Formula, Symmetry, System, Theory, ω at 50% κ_ph accumulation [cm^-1]
silver cadmium fluoride (AgCd2F5), No. 63, T = 300 K, ML-r²SCAN, 40.4